Neural-network predictions for possibly hypothetical materials:

## Pnma CaTiO3(010) on Fm-3m ZrO2(110), fit 2
ML-r2SCAN+rVV10 with HSE06 band edges results
valence band offset ΔEv (positive if lower in ZrO2): 0.00 eV